Surrogate-model predictions

- junction between K0.5Ag0.5Ta0.5Nb0.5O3 and PbHfO3 on LaGa0.25Sc0.75O3(001): an ML model of a dielectric-dependent hybrid+SOC (remark: this method failed a lab check) hole barrier from the first layer into the second -0.54 eV
- junction between β-Al1.25Ga0.75O3 and β-Al0.5Ga1.5O3 on β-Ga2O3(001): an ML model of a dielectric-dependent hybrid+SOC (remark: this method failed a lab check) hole barrier from the first layer into the second -0.20 eV
- BaSnO3/KNbO3 on K0.5Na0.5TaO3(001): an ML model of a dielectric-dependent hybrid+SOC (remark: this method failed a lab check) hole barrier from the first layer into the second -0.48 eV
- β-In0.25Ga1.75O3/β-AlIn0.25Ga0.75O3 on β-Al0.75Ga1.25O3(−201): an ML model of a dielectric-dependent hybrid+SOC (remark: this method failed a lab check) hole barrier from the first layer into the second 0.21 eV
- junction between LaAlO3 and Ba0.5Pb0.5ZrO3 on SrSn0.5Ti0.5O3(001): an ML model of a dielectric-dependent hybrid+SOC (remark: this method failed a lab check) hole barrier from the first layer into the second -0.60 eV
- junction between β-Al0.25In0.25Ga1.5O3 and β-Al1.5In0.25Ga0.25O3 on β-Al0.5Ga1.5O3(010): an ML model of a dielectric-dependent hybrid+SOC (remark: this method failed a lab check) hole barrier from the first layer into the second 0.23 eV
- junction between β-Al1.25Ga0.75O3 and β-Ga2O3 on β-Al0.25Ga1.75O3(010): an ML model of a dielectric-dependent hybrid+SOC (remark: this method failed a lab check) hole barrier from the first layer into the second -0.06 eV
- junction between β-Al0.75In0.5Ga0.75O3 and β-Al1.5In0.25Ga0.25O3 on β-Al0.5In0.5GaO3(001): an ML model of a dielectric-dependent hybrid+SOC (remark: this method failed a lab check) hole barrier from the first layer into the second 0.32 eV
- junction between NaTaO3 and La0.5Y0.5ScO3 on BaTiO3(001): an ML model of a dielectric-dependent hybrid+SOC (remark: this method failed a lab check) hole barrier from the first layer into the second -0.06 eV
- junction between Ba0.5Pb0.5TiO3 and PbGeO3 on LaAl0.75Ga0.25O3(001): an ML model of a dielectric-dependent hybrid+SOC (remark: this method failed a lab check) hole barrier from the first layer into the second 0.31 eV
- junction between AgNbO3 and Ba0.5Pb0.5Hf0.75Ti0.25O3 on NaTa0.25Nb0.75O3(001): an ML model of a dielectric-dependent hybrid+SOC (remark: this method failed a lab check) hole barrier from the first layer into the second 0.12 eV
- junction between LaGaO3 and CaHf0.5Ti0.5O3 on PrScO3(001): an ML model of a dielectric-dependent hybrid+SOC (remark: this method failed a lab check) hole barrier from the first layer into the second 0.18 eV
- junction between KTa0.25Nb0.75O3 and BiAl0.25Sc0.75O3 on Ca0.5Pb0.5Zr0.5Sn0.5O3(001): an ML model of a dielectric-dependent hybrid+SOC (remark: this method failed a lab check) hole barrier from the first layer into the second -0.56 eV
- junction between LaAl0.25Lu0.75O3 and PbZrO3 on Sr0.5Pb0.5HfO3(001): an ML model of a dielectric-dependent hybrid+SOC (remark: this method failed a lab check) hole barrier from the first layer into the second -0.40 eV
- junction between KTaO3 and SrTi0.25Ge0.75O3 on SrTiO3(001): an ML model of a dielectric-dependent hybrid+SOC (remark: this method failed a lab check) hole barrier from the first layer into the second -0.40 eV
- SrSnO3/KTaO3 on SrZr0.5Sn0.5O3(001): an ML model of a dielectric-dependent hybrid+SOC (remark: this method failed a lab check) hole barrier from the first layer into the second -0.58 eV
- junction between AgTa0.5Nb0.5O3 and LaScO3 on SrTiO3(001): an ML model of a dielectric-dependent hybrid+SOC (remark: this method failed a lab check) hole barrier from the first layer into the second 0.75 eV
- junction between Sr0.5Pb0.5SnO3 and SrHfO3 on Ba0.5Pb0.5ZrO3(001): an ML model of a dielectric-dependent hybrid+SOC (remark: this method failed a lab check) hole barrier from the first layer into the second 0.80 eV
- junction between Ba0.5Sr0.5ZrO3 and YInO3 on BaSn0.5Ti0.5O3(001): an ML model of a dielectric-dependent hybrid+SOC (remark: this method failed a lab check) hole barrier from the first layer into the second -0.55 eV
- junction between K0.5Na0.5NbO3 and PbTiO3 on K0.5Na0.5NbO3(001): an ML model of a dielectric-dependent hybrid+SOC (remark: this method failed a lab check) hole barrier from the first layer into the second -1.09 eV
- junction between CaZrO3 and CaZr0.25Ti0.75O3 on K0.5Ag0.5NbO3(001): an ML model of a dielectric-dependent hybrid+SOC (remark: this method failed a lab check) hole barrier from the first layer into the second -0.37 eV
- junction between NaNb0.5Sb0.5O3 and KTaO3 on KNbO3(001): an ML model of a dielectric-dependent hybrid+SOC (remark: this method failed a lab check) hole barrier from the first layer into the second -0.15 eV
- junction between β-Al0.5Ga1.5O3 and β-Al0.5In0.25Ga1.25O3 on β-In0.5Ga1.5O3(001): an ML model of a dielectric-dependent hybrid+SOC (remark: this method failed a lab check) hole barrier from the first layer into the second 0.01 eV
- junction between β-In0.25Ga1.75O3 and β-Al1.25Ga0.75O3 on β-Al0.75Ga1.25O3(010): an ML model of a dielectric-dependent hybrid+SOC (remark: this method failed a lab check) hole barrier from the first layer into the second 0.07 eV
- Sr0.5Ca0.5HfO3/SrHfO3 on Ba0.5Pb0.5TiO3(001): an ML model of a dielectric-dependent hybrid+SOC (remark: this method failed a lab check) hole barrier from the first layer into the second 0.03 eV
- junction between NaSbO3 and LaGaO3 on K0.5Na0.5Ta0.75Nb0.25O3(001): an ML model of a dielectric-dependent hybrid+SOC (remark: this method failed a lab check) hole barrier from the first layer into the second -0.64 eV
- junction between β-Al0.75In0.25GaO3 and β-Al1.5In0.5O3 on β-Al0.25Ga1.75O3(001): an ML model of a dielectric-dependent hybrid+SOC (remark: this method failed a lab check) hole barrier from the first layer into the second 0.22 eV
- junction between NaNb0.5Sb0.5O3 and PbHf0.25Ti0.75O3 on SrZr0.75Ge0.25O3(001): an ML model of a dielectric-dependent hybrid+SOC (remark: this method failed a lab check) hole barrier from the first layer into the second -1.27 eV
- junction between CaTiO3 and SrHf0.25Ti0.75O3 on SrSn0.5Ti0.5O3(001): an ML model of a dielectric-dependent hybrid+SOC (remark: this method failed a lab check) hole barrier from the first layer into the second 0.06 eV
- junction between Sr0.5Pb0.5SnO3 and LaAl0.5Y0.5O3 on SrHfO3(001): an ML model of a dielectric-dependent hybrid+SOC (remark: this method failed a lab check) hole barrier from the first layer into the second 0.40 eV
- junction between SrZrO3 and LaIn0.25Y0.75O3 on BaHf0.75Sn0.25O3(001): an ML model of a dielectric-dependent hybrid+SOC (remark: this method failed a lab check) hole barrier from the first layer into the second -0.44 eV
- junction between La0.5Bi0.5Al0.25Sc0.75O3 and SrSnO3 on KTa0.5Sb0.5O3(001): an ML model of a dielectric-dependent hybrid+SOC (remark: this method failed a lab check) hole barrier from the first layer into the second 1.55 eV